Approximate values from a learned model for possibly hypothetical materials (not first-principles results)

- Ni<sub>5</sub>Sb(BO<sub>4</sub>)<sub>6</sub> (space group R3, no. 146): ML-HSE06 estimated electronic band gap 0.30 eV
- K<sub>2</sub>GeAlSn<sub>4</sub> (space group Cc, no. 9): ML-HSE06 estimated electronic band gap 0.78 eV
- KScO<sub>2</sub> (space group Pm, no. 6): ML-G0W0 with spin-orbit coupling estimated electronic band gap 6.10 eV
- Fe<sub>3</sub>AlSb<sub>2</sub>O<sub>11</sub> (space group Pc, no. 7): ML-HSE06 estimated electronic band gap 3.39 eV
- La3NdO6 (space group R-3): ML-HSE06 (remark: 4f levels left out) estimated electronic band gap 5.32 eV
- ZnInBO<sub>4</sub> (space group Pnma, no. 62): ML-HSE06 estimated electronic band gap 4.06 eV
- C<sub>3</sub>H<sub>6</sub>BiN<sub>9</sub>O (space group P2<sub>1</sub>/c, no. 14): ML-HSE06 estimated electronic band gap 3.68 eV
- V<sub>2</sub>I<sub>3</sub>Br (space group C2/m, no. 12): ML-HSE06 estimated electronic band gap 3.59 eV